Machine-learning estimates, not calculations

As on Ga's site next to Si on N's site in wurtzite GaN was studied in ML-predicted HSE06, where its binding energy at E_F = the conduction band's bottom equals 1.26 eV.
Substitutional Si on the Al site immediately neighbouring Sn on the Al sublattice in zinc-blende AlAs was studied in ML-predicted HSE06, where its binding energy at E_F = mid-gap equals -0.31 eV.
Interstitially diffusing I with charge -1 in SiGe, ordered as zinc blende (the real alloy is random) was studied in estimated r2SCAN, where its migration enthalpy equals 1.41 eV.
Ga in interstitial configuration [+1] in SiO2 (α-quartz) was studied in ML-estimated r2SCAN, where its migration barrier equals 0.24 eV.